Estimates for ideal, clean interfaces

P4/mbm Nb3B2(100) on Pm-3m TiTc(110)
functional: ML-estimated r²SCAN+rVV10
work of separation: 4.87 J/m²

TaO2 (101)/YB2 (10-11) junction
functional: ML-estimated r²SCAN+rVV10
work of separation: 2.73 J/m²

Im-3m Nb(110) on I4/mmm Gd2BiO2(001)
functional: ML-estimated r²SCAN+rVV10
work of separation: 2.86 J/m²

P63/mmc NiSb(10-11) on Fm-3m ScS(100)
functional: ML-estimated r²SCAN+rVV10
work of separation: 1.85 J/m²